hexagonal LaCu₂(101̄1)/rhombohedral germanium telluride (112̄0) interface
functional: ML-r2SCAN+rVV10 with HSE06 band edges
remark: this method failed a lab check
electron barrier: 0.46 eV

tetragonal Nb₅Ge₃(110)/cubic TiIr₃(110)
functional: ML-r2SCAN+rVV10
remark: this method failed a lab check
work of separation: 5.74 J/m²

Sr₃La(CN₂)₂F₅ (Cm)
functional: ML-DFT-r2SCAN
hole mass: 4.0 m_e

Na2PtN2 (P-6m2)
functional: ML-DFT-r2SCAN
plasma frequency: 2.96 eV

K₀.₂₂Te₀.₃₉Se₀.₃₉ glass
functional: ML-r2SCAN+rVV10
remark: a learned potential made the glass
density: 4.83 g/cm³

film of HfNi₂Si₂ on gallium phosphide (001)
functional: ML-r2SCAN with HSE06 band edges
remark: this method failed a lab check
electron barrier: 1.19 eV

TaNbRe₂P₄ (Pmmm)
functional: ML-revTPSS
bulk modulus: 226 GPa

Ag₂ZnGeS₄ (I4̄), interstitial H atom, under the most favorable growth conditions for the defect
functional: ML-r2SCAN with HSE06 band edges
remark: further charges may be stable
formation energy with Fermi level in mid gap: 1.31 eV

NaSrY₂AsSe₅ (R3m)
functional: ML-DFT-r2SCAN
estimated band gap: 1.06 eV

Nb₄SbTe (F4̄3m)
functional: ML-DFT-r2SCAN
mean linear thermal expansion at 300 K: 8.5 ppm/K

SnSi₂₃O₄₈ (C2/m)
functional: ML-DFT-HSE06
estimated band gap: 6.48 eV

V₄CoPt₅ (Pmmm)
functional: ML-DFT-r2SCAN
shear modulus: 126 GPa